Estimates for ideal, clean interfaces

compound  functional  work of separation [J/m^2]
Fd-3m YNi2(100) with a Pm-3m TmTl(110) overlayer  ML-predicted r2SCAN+rVV10  2.6
P63/mmc Ru2B3(10-12) with a P4/nmm PaAs2(001) overlayer  ML-predicted r2SCAN+rVV10  2.6
R-3m PtCoO2(0001) with an I4/mmm indium(001) overlayer  ML-predicted r2SCAN+rVV10  4.2
I-4 zinc gallium selenide (001) with a Fm-3m barium telluride (100) overlayer  ML-predicted r2SCAN+rVV10  0.8